ML estimates

When the (31-1) surface plane of monoclinic SiS₂ (silicon disulfide) (C2/m, monoclinic) (from the bulk band edges) is calculated with ML-r2SCAN+rVV10, the IP is 6.55 eV.
We ran ML-HSE06 on the (110) surface of CaMg2Ni2O5 (Pna21) (from the bulk band edges) and found that its IP is 5.16 eV.
When the (10-14) surface plane of rhombohedral zinc tin bromide (ZnSnBr₆) (R-3, rhombohedral) (from the bulk band edges) is calculated with ML-r2SCAN, the IP is 7.33 eV.
When the (011) orthorhombic CHKNi₂ surface (P2₁2₁2₁, orthorhombic) (from the bulk band edges) is calculated with ML-r2SCAN+rVV10, the IP is 2.76 eV.
When the (112) surface plane of tetragonal strontium manganese oxide (Sr₂MnO₄) (I4/mmm, tetragonal) (from the bulk band edges) is calculated with ML-r2SCAN+U, the IP is 4.81 eV.
When the (10-1) surface plane of monoclinic strontium bismuth americium oxide (Sr₂BiAmO₆) (P2₁/c, monoclinic) (from the bulk band edges) is calculated with ML-HSE06, the IP is 5.32 eV.
When the (001) orthorhombic barium hydride surface (from the bulk band edges) is calculated with ML-r2SCAN, the IP is 4.21 eV.
When the (010) monoclinic SbGaO₃ surface (P2₁/c, monoclinic) (from the bulk band edges) is calculated with ML-HSE06, the IP is 6.52 eV.